Surrogate-model predictions

ML-estimated r²SCAN+rVV10 gives Ir(100) grown on TlErS2(0001) (remark: this method failed a lab check: work of separation) a W_sep of 1.07 J/m^2.